MnTi2Se5 [C2/c] by ML-r2SCAN+U (remark: without LO-TO splitting) -> ω_max(Γ) 296 cm⁻¹
BaCu2Se2 [I4/mmm] by ML-r2SCAN -> static relative permittivity 23
LuPd (110) (Pm-3m)/LaAlO3 (110) (Pm-3m) interface by ML-r2SCAN+rVV10 (remark: this method failed a lab check) -> work of separation 2.0 J/m2
CoAl (110)–La2SiO5 (100) interface by ML-r2SCAN+rVV10 with HSE06 band edges -> n-SBH 2.7 eV
Mg2(AsO4)Cl [Pna2_1] by ML-HSE06 -> optical dielectric constant 2.7
Au (111)–Y2SiO5 (001) interface by ML-r2SCAN+rVV10 (remark: this method failed a lab check) -> work of separation 0.8 J/m2
Ag (111) (Fm-3m)/YTaO4 (100) (P2_1/c) Schottky contact, lattice match 3 by ML-r2SCAN+rVV10 with HSE06 band edges (remark: this method failed a lab check) -> n-SBH 1.4 eV
amorphous Fe92Nb3In5 by ML-r2SCAN (remark: a learned potential made the glass) -> formation energy per atom 0.2 eV atom⁻¹
Ca2Ga4B2S11 [C222] by ML-r2SCAN+rVV10 (remark: without LO-TO splitting) -> ω_max(Γ) 726 cm⁻¹
MgMnCaO4 [Imma] by ML-GW (G0W0 from HSE06) -> estimated energy band gap 4.2 eV
amorphous SiO2/HfO2 with an oxide layer of 50% In and 50% V by ML-r2SCAN (remark: a learned potential made the glass; this method failed a lab check; the HfO2 is largely crystalline) -> ΔV_T -0.14 V
Ca3CoScO6 [R-3c], at 300 K by ML-r2SCAN+U -> isotopically pure κ_ph 8 W/mK
amorphous As27Ge22Sn51 by ML-r2SCAN+rVV10 (remark: a learned potential made the glass) -> material density 5.9 g/cm^3
Nb0.66Zn0.34O1.167N0.549 glass by ML-r2SCAN with HSE06's shift (remark: a learned potential made the glass; this method failed a lab check) -> estimated E_Tauc 3.2 eV
Li2Ag5Au [Pbam] by ML-r2SCAN -> ΔE_f -0.2 eV atom⁻¹
FrLi3Ni5O12 [C2/c] by ML-HSE06 -> estimated energy band gap 2.5 eV
(111) Hf4Si2S surface [Pbam] by ML-r2SCAN -> work function Φ 3.7 eV
InxGa1−xAs (x = 0.8125)/GaAs1−xSbx (x = 0.4375) heterojunction, coherently strained to (110)-oriented InP by ML-HSE06 + SOC (remark: this method failed a lab check) -> valence-band edge of In0.8125Ga0.1875As above that of GaAs0.5625Sb0.4375 -0.2 eV
ZnS (110) (F-43m)/RbAu (110) (Pm-3m) interface by ML-r2SCAN+rVV10 (remark: this method failed a lab check) -> work of separation 0.6 J/m2
(10-12) TbCuGe surface [P6_3mc] by ML-r2SCAN -> H adsorption energy (r2SCAN) -1.1 eV
KMgF3 (potassium trifluoromagnesate) [Pm-3m] by ML-r2SCAN -> m_h 4 m_0
a-Al–Si–O–N (20.3 at.% Al, 17.3 at.% Si, 57.5 at.% O and 5 at.% N) by ML-r2SCAN+rVV10 (remark: a learned potential made the glass) -> material density 2.8 g/cm^3
Zn3BeTe4 [P-43m], neutral tellurium vacancy (V_{Te}), Te-rich growth conditions by ML-r2SCAN+rVV10 -> formation energy E_f 3.4 eV
Y (0001)–corundum-type Al2O3 (0001) interface by ML-r2SCAN+rVV10 with HSE06 band edges -> n-SBH 3.2 eV
K3As2P3S4O24 [P-31c] by ML-r2SCAN+U and HSE06 -> static relative permittivity 7
Au (100) (Fm-3m)/Ba3SiO5 (001) (I4/mcm) Schottky contact by ML-r2SCAN+rVV10 with HSE06 band edges (remark: this method failed a lab check) -> n-SBH 3.9 eV
(0001) μ-W6Fe7 surface by ML-r2SCAN -> work function Φ 4.6 eV
Ta0.54Si0.23Al0.23O1.676N0.319 glass by ML-r2SCAN (remark: a learned potential made the glass) -> estimated bandgap with tail states 2.9 eV
(001) ZrNi2Cu surface [Pmmn] by ML-r2SCAN -> surface energy σ 2.0 J/m2
CsMg2H4NF2 [P-1] by ML-r2SCAN -> optical dielectric constant 2.4
(212) WFeCo2 surface [P4/mmm] by an ML model of the study of adsorption in HSE06 (starting from r2SCAN's structures) -> adsorption energy E_ads of CO calculated with the HSE06 hybrid functional -2.3 eV
Na2ZnSiO4 [I-4], (121) surface, from the bulk band edges by ML-r2SCAN -> ionization energy 6.1 eV